formula & symmetry & case & functional & result \\
\hline
SnCu$_2$Cs$_2$S$_4$ & Ibam & - & ML-DFT (r2SCAN) & transverse speed of sound 1.83 km/s \\
MgPb$_6$TeO$_{10}$ & C222$_1$ & (0 1 1) facet & ML-DFT (r2SCAN) & filled surface-state position with respect to the VB maximum 0.162 eV \\